Surrogate-model predictions.

Calculations on monoclinic SnMg₄S₆ (Cc) with ML-r²SCAN yield a static permittivity of 7.9.

With ML-r2SCAN+rVV10, we obtain for tetragonal SnInSiN₃ (P4/nnc) a shear modulus of 55 GPa.

Calculations on YOsAu (Imma) with ML-r²SCAN yield a plasma frequency of 3.97 eV.

With ML-r²SCAN, we obtain for Sr4MgAl8CuAu6 (P3m1) a shear modulus of 32.4 GPa.